Surrogate-model predictions

estimated HSE06 run on SiC (P63mc), S migration by the interstitial mechanism, 4H, charge +1 finished: migration barrier = 1.91 eV
estimated HSE06 run on bixbyite In2O3, sulfur–zirconium defect pair (S_O–Zr_In) (remark: shallow levels aren't counted) finished: (5+/3+) level's depth below the conduction band minimum = 2.04 eV